Machine-learning estimates, not calculations

crystal & method & remark & work of interfacial separation [J/m2] \\
\hline
tetragonal Ta₄N₅(100)/tetragonal Ba₂Nb₅O₉(001) interface & surrogate r2SCAN+rVV10 & - & 1.88 \\
orthorhombic V₂B₃(010)/tetragonal BaZrN₂(001) interface & surrogate r2SCAN+rVV10 & this method failed a lab check: work of separation & 1.9 \\
hexagonal Co(0001)/cubic SnF₃(110) interface & surrogate r2SCAN+rVV10 & this method failed a lab check: work of separation & 1.03 \\
cubic ScPt₃(111)/wurtzite-derived Mg₂PN₃(100) interface & surrogate r2SCAN+rVV10 & this method failed a lab check: work of separation & 1.61 \\